Within ML-HSE06 with spin–orbit coupling, the interface of In0.5Al0.0625Ga0.4375As with HgxZn1−xSe (x = 0.5625), pseudomorphic on InP(001) (remark: this method failed a lab check) is found to have a hole barrier from the first layer into the second of 0.35 eV.